# Machine-learning estimates for known or invented materials (not calculations)

| crystal | space group | system | method | remark | result |
|---|---|---|---|---|---|
| La5Y5Zr2Fe2 | Pc | - | ML-r2SCAN, quasi-harmonic to first order | - | mean linear thermal expansion at 300 K by r2SCAN 10 10⁻⁶/K |
| In0.5Ga0.5As/ZnSe0.625Te0.375 on InP(001) | - | - | ML-HSE06+SOC | this method failed a lab check | electron barrier from the first layer into the second 0.8 eV |
| In6Cu3Te4S8 | P2/m | - | ML-DFT (r2SCAN) | - | bulk modulus 39 GPa |
| non-crystalline Au5H40S55 (density 2.355 g/cm³) | - | - | ML-r2SCAN+rVV10 | a learned potential made the glass | Young's modulus 48 GPa |
| Os(0001)/SrF2(110) (fluorite type) interface | - | - | ML-r2SCAN+rVV10 with HSE06 band edges | - | electron barrier 4.2 eV |
| BeAl2S4 | Fd-3m | Be on Al's site | ML-hybrid DFT (HSE06) | further charges may be stable | transition level above valence band (0/-1) 0.5 eV |
| rosiaite-type PbSb2O6(11-20) with a rhombohedral Al2O3(0001) overlayer, lattice match 3 | - | - | ML-r2SCAN+rVV10 with HSE06 band edges | - | valence offset (film less substrate) -0.7 eV |
| Sb3AsS2 | C2/c | (010) surface | ML-r2SCAN+rVV10 | - | surface energy 0.2 J/m² |
| a-Al2O3/Cu3W interface | - | - | ML-DFT (r2SCAN) | a learned potential made the glass; this method failed a lab check | effective work function 4.0 eV |
| LiBa2NH2 | Pnma | - | ML-DFT (r2SCAN) | without LO-TO splitting | highest zone-center phonon 895 cm⁻¹ |
| amorphous Al57Y26Ta17 oxide | - | - | ML-DFT (r2SCAN) | a learned potential made the glass | formation energy -3.3 eV/atom |
| SrIn2O4 | Cmcm | - | ML-DFT (r2SCAN) | - | electronic permittivity 4.2 |
| ScCr6BSe3O16 | P1 | - | ML-HSEsol | - | predicted band gap 2.8 eV |
| Bi2Te2Se | R-3m | - | ML-HSE06+D3 | without LO-TO splitting | highest zone-center phonon 161 cm⁻¹ |
| GaH34C20SN7 | Cm | - | ML-r2SCAN+rVV10 | - | hole mass 9 m_e |
| interface of β-(AlxGa1−x)2O3 (x = 0.625) with β-Al1.25In0.25Ga0.5O3, strained to β-Ga2O3 (001) | - | - | an ML model of a dielectric-dependent hybrid+SOC | this method failed a lab check | hole barrier from the first layer into the second 0.0 eV |
| ScIr/O-terminated diamond(110) Schottky junction | - | - | ML-r2SCAN with HSE06 band edges | this method failed a lab check | electron barrier 3.9 eV |
| Rh(001)/Cu2O(111) (cuprite type) interface | - | - | ML-r2SCAN+rVV10 with HSE06 band edges | - | electron barrier 1.1 eV |
| La2Hf2O7 | Fd-3m | - | ML-r2SCAN, quasi-harmonic to first order | - | mean linear thermal expansion at 300 K by r2SCAN 9 10⁻⁶/K |
| Ra14Nd2Mg7Ir2O28 | P1 | - | ML-DFT (r2SCAN) | - | electron effective mass 10 electron masses |
| orthorhombic FeAl6(001) on top of cubic SiGe(110) | - | - | ML-r2SCAN+rVV10 with HSE06 band edges | this method failed a lab check | electron barrier 0.8 eV |
| SeTh2N2 | Fmmm | nitrogen vacancy diffusion, path: the easiest | ML-r2SCAN on a learned potential's paths | - | migration barrier 1.3 eV |
| Fm-3m Al(110) on P21/c As2Se3(010) | - | - | ML-r2SCAN+rVV10 with HSE06 band edges | this method failed a lab check | electron barrier 1.0 eV |
| non-crystalline Sb9Te91 | - | - | ML-r2SCAN+rVV10 | a learned potential made the glass | formation energy 0.1 eV/atom |